These calculated values have been blurred a little, so none is exact

## baddeleyite (ZrO2), complex of lanthanum substituting for zirconium and fluorine substituting for oxygen (LaZr–FO)
approximate HSE06 results
binding energy (positive if they attract) (Fermi level at the conduction band's bottom): 0.29 eV

## tungstenite (WS2) [P6_3/mmc], complex of molybdenum substituting for tungsten and chlorine substituting for sulfur (MoW–ClS)
approximate HSE06 results
binding energy (positive if they attract) (Fermi level at the valence band's top): -0.12 eV

## quartz (SiO2) [P3_221], complex of zirconium substituting for silicon and carbon substituting for oxygen (ZrSi–CO)
approximate HSE06 results
remark: C_O–Zr_Si(+4) has rearranged away from the named sites; C_O–Zr_Si(+4) may not be converged; the host may rearrange around C_O–Zr_Si(+4); a lower state of C_O–Zr_Si(+4) may be missing
binding energy (positive if they attract) (C_O(+2) + Zr_Si(0) + 2 h⁺ → C_O–Zr_Si(+4)): 2.01 eV

## zinc-blende CdTe [F-43m], Cl on Te's site next to interstitial H
approximate HSE06 results
binding energy (positive if they attract) (between neutral defects): 1.73 eV

## 4H-SiC [P63mc], Cl on C's site next to N on C's site
approximate HSE06 results
binding energy (positive if they attract) (between neutral defects): 1.28 eV

## zinc-blende ZnS [F-43m], complex of a sulfur monovacancy and chlorine substituting for sulfur (VS–ClS)
approximate HSE06 results
binding energy (positive if they attract) (Cl_S(+1) + v_S(+2) → Cl_S–v_S(+3)): -0.92 eV

## h-BN [P6_3/mmc], complex of a boron monovacancy and aluminum substituting for boron (VB–AlB)
approximate HSE06 results
remark: Al_B–v_B(0) has rearranged away from the named sites; v_B can rearrange into a lower defect
binding energy (positive if they attract) (Al_B(0) + v_B(0) → Al_B–v_B(0)): 2.55 eV

## β-Si3N4 [P63/m], C on Si's site next to interstitial H
approximate HSE06 results
binding energy (positive if they attract) (C_Si(0) + H_i(+1) → C_Si–H_i(+1)): 0.54 eV

## InGaZnO4 [P2/m], complex of silicon substituting for gallium and fluorine substituting for oxygen (SiGa–FO), alloy in an ordered configuration
approximate HSE06 results
binding energy (positive if they attract) (F_O(+1) + Si_Ga(+1) → F_O–Si_Ga(+2)): -0.44 eV

## Cu2O [Pn-3m], complex of the hydrogen interstitial and nitrogen substituting for oxygen (H_i–N_O)
approximate HSE06 results
binding energy (positive if they attract) (between neutral defects): 1.93 eV

## ordered Hf0.5Zr0.5O2 [Pc], complex of gallium substituting for hafnium and gallium substituting for hafnium (GaHf–GaHf), alloy in an ordered configuration
approximate HSE06 results
remark: some electrons of Ga_Hf–Ga_Hf(-4) may be the host's own; some electrons of Ga_Hf(-3) may be the host's own; the host may rearrange around Ga_Hf(-3)
binding energy (positive if they attract) (Ga_Hf(-3) + Ga_Hf(-1) → Ga_Hf–Ga_Hf(-4)): 0.04 eV

## bixbyite In2O3, complex of nitrogen substituting for oxygen and fluorine substituting for oxygen (NO–FO)
approximate HSE06 results
binding energy (positive if they attract) (F_O(+1) + N_O(+2) → F_O–N_O(+3)): -0.35 eV

## monoclinic HfO2, complex of tin substituting for hafnium and indium substituting for hafnium (SnHf–InHf)
approximate HSE06 results
binding energy (positive if they attract) (In_Hf(-1) + Sn_Hf(0) → In_Hf–Sn_Hf(-1)): 0.2 eV

## diamond-cubic Ge [Fd-3m], complex of bismuth on a lattice site and arsenic on a lattice site (BiGe–AsGe)
approximate HSE06 results
binding energy (positive if they attract) (between neutral defects): 0.45 eV

## rhombohedral LaAlO3 [R-3c], complex of strontium substituting for lanthanum and hafnium substituting for aluminum (SrLa–HfAl)
approximate HSE06 results
binding energy (positive if they attract) (Hf_Al(+1) + Sr_La(+1) → Hf_Al–Sr_La(+2)): 0.07 eV

## diamond cubic Si [Fd-3m], complex of the nickel interstitial and selenium on a lattice site (Ni_i–Se_Si)
approximate HSE06 results
binding energy (positive if they attract) (Se_Si(+1) + Ni_i(0) → Se_Si–Ni_i(+1)): -0.12 eV